Surrogate-model predictions for known or invented materials (not simulated directly):

Task: estimate the ML-r2SCAN+rVV10 result for Mg3(BO3)2 (magnesium orthoborate) in No. 58.
Answer: incompressibility 140 GPa

Q: What does ML-r2SCAN+rVV10 give for Im-3m W(110) on Pmc21 AlGaN2(100) [wurtzite (11-20)] (remark: this method failed a lab check)?
A: The work of separation per unit area is 2.92 J/m².

Task: estimate the ML-r2SCAN meta-GGA result for a dilute Ga impurity in hcp tungsten.
Answer: solution energy relative to the elemental solute 0.77 eV

Task: estimate the ML-r2SCAN meta-GGA result for Na2HClO in P-1.
Answer: electron band mass 0.47 m_0

Q: What does ML-r2SCAN+rVV10 give for BaCa2Se3 in Pccn (remark: without LO-TO splitting)?
A: The highest Γ-point phonon frequency is 233 cm⁻¹.

Q: What does ML-r2SCAN meta-GGA give for Ca3InN3 in No. 176?
A: The hole eff. mass is 1.66 m_0.

Task: estimate the ML-r2SCAN+rVV10 result for CsGd2CuSeTe3 in No. 63.
Answer: hole eff. mass 0.57 m_0

Task: estimate the ML-r2SCAN+rVV10 result for amorphous La59Ba23Ir18 oxynitride with 14% N (remark: a learned potential made the glass).
Answer: dens. 6.43 g/cm³